Calculated results with some random noise added

MgO (space group Fm-3m), Sc_Mg-Sc_Mg pair | approximate HSE06 | binding energy of the pair in charge state +1 0.73 eV
corundum (Al2O3), Si_Al-Ti_Al pair | approximate HSE06 | binding energy (attraction positive) for Si_Al(+1) + Ti_Al(0) → Si_Al–Ti_Al(+1) 0.56 eV
β-Ga2O3, complex of substitutional F on the O sublattice and N in place of one O atom | approximate HSE06 (remark: F_O–N_O(+4) may not be converged) | energy released by the reaction F_O(+1) + N_O(+3) → F_O–N_O(+4) -0.61 eV
A-type La2O3, F at a site normally held by O and a single O interstitial on neighbouring sites | approximate HSE06 (remark: the host may rearrange around F_O–O_i(+1)) | pair binding energy at total charge +1 0.73 eV
α-GaN, Sn_Ga substitutional defect adjacent to substitutional Sn on the Ga site | approximate HSE06 | binding energy (positive if they attract) (between neutral defects) -0.17 eV
HfZrO4 (space group Pc), tungsten replacing a hafnium atom beside a silicon atom occupying a hafnium site, an ordered alloy | approximate HSE06 | binding energy of the neutral pair 0.04 eV
ferroelectric orthorhombic HfO2, Sr at a Hf site | approximate HSE06 | transition level above valence band (0/-2) 0.97 eV
Cu (space group Fm-3m), interstitial F diffusion, fcc | approximate r2SCAN | kinetic barrier to long-range diffusion (in all three dimensions) 0.2 eV
AlN, mobile interstitial S with charge -2, wurtzite | approximate HSE06 (remark: r2SCAN's barrier changed by +0.35 eV from the smaller supercell to the larger, so it may not be converged in the cell's size) | rate-limiting migration barrier (within the (0 0 1) plane) 0.28 eV
3C-SiC, Be substituting for Si | approximate HSE06 | transition level above valence band (-1/-2) 1.01 eV
monoclinic ZrO2, nearest-neighbour configuration of N on the O sublattice and La on the Zr sublattice | approximate HSE06 | E_C − ε(+3/+1) 3.17 eV
fluorite CaF2, complex of substitutional lanthanum on the calcium sublattice and a vacancy on the fluorine site | approximate HSE06 (remark: La_Ca–v_F(+2) is lower with its parts further apart) | +2/+1 transition level relative to the CBM (downward) 2.46 eV
C (space group Fd-3m), Si_C-V_C pair | approximate HSE06 | CBM-referenced depth of ε(0/-1) 4.05 eV
germanium, Al on Ge's site next to interstitial Li | approximate HSE06 | pair binding energy at total charge 0 0.36 eV
2H-MoS2 (space group P63/mmc), C on S's site next to C on S's site | approximate HSE06 | -1/-2 charge-state transition energy above the VBM 0.78 eV
α-quartz SiO2 (space group P3221), first-neighbour pair formed by C on the Si sublattice and an extra Cu atom between lattice sites | approximate HSE06 (remark: the host may rearrange around C_Si–Cu_i(-1); C_Si–Cu_i can rearrange into a lower defect; the host may rearrange around Cu_i(-1)) | binding energy (positive if they attract) (C_Si(0) + Cu_i(-1) → C_Si–Cu_i(-1)) 1.71 eV